Neural-network predictions (not calculations).

Ca4ZnO6 (space group R-3c) / ML-r²SCAN+U (remark: without LO-TO splitting) / top zone-centre optical mode: 604 cm-1
Ga10Sn5Ir2Au4 (space group P21/c) / ML-r2SCAN / ρ(300 K): 51 uOhm cm
amorphous SiO2/HfO2 with a mixed-oxide dipole layer (75% Ti, 25% Po) / ML-r2SCAN (remark: a learned potential made the glass; this method failed a lab check; the HfO2 is largely crystalline) / threshold voltage shift ΔVth: -0.568 V
a-SiO2/a-HfO2 interface with HoO_x interlayer (Ho dose 10.9×10¹⁴ cm⁻²) / ML-r2SCAN (remark: a learned potential made the glass; this method failed a lab check; the HfO2 is largely crystalline) / threshold voltage shift ΔVth: -0.340 V
amorphous Ge25Si26Te49 / ML-r²SCAN+rVV10 (remark: a learned potential made the glass) / E_form: 0.07 eV per atom
NiPr2S4 (space group Imma) / ML-r2SCAN / effective mass (holes): 1.03 m_0
K0.5Na0.5TaO3/KTa0.5Sb0.5O3 on PrScO3(001) / an ML model of a dielectric-dependent hybrid with spin–orbit coupling (remark: this method failed a lab check) / VBO (K0.5Na0.5TaO3 relative to KTa0.5Sb0.5O3): 0.30 eV
monolayer BiOI on 1T-TaSe2 / ML-r²SCAN+rVV10 / work of separation without relaxation: 0.24 J/m²
Cu6GeMoS8 (space group P6_3mc) / ML-r²SCAN+rVV10, averaged at 300 K / avg. mh*: 1.45 m_0
LaAl10Fe6Cu (space group P-3m1) / ML-r2SCAN / ωp: 2.82 eV
Ta2Se/1L SnS / ML-r²SCAN+rVV10 with HSE06 band edges (remark: this method failed a lab check) / n-type Schottky barrier height: 0.86 eV
FeCuMo2As4 (space group C2/m), (310) facet / ML-r²SCAN+D4 / WF: 4.78 eV